formula	functional	remark	Ec(second layer) - Ec(first layer) [eV]
HgxMg1−xTe (x = 0.0625)/InSb, (001) orientation, at the in-plane lattice constant of In0.875Al0.125Sb	ML-HSE06 + SOC	this method failed a lab check	-1.2
GaSb/In0.4375Ga0.5625As0.75Sb0.25, (001) orientation, at the in-plane lattice constant of InP	ML-HSE06 + SOC	this method failed a lab check	-0.8
GaAs1−xPx (x = 0.125)/InxAl1−xAs (x = 0.625), (001) orientation, at the in-plane lattice constant of GaAs0.5P0.5	ML-HSE06 + SOC	this method failed a lab check	-0.3
AlAs1−xSbx (x = 0.125)/InxGa1−xP (x = 0.1875), (001) orientation, at the in-plane lattice constant of GaAs	ML-HSE06 + SOC	this method failed a lab check	0.1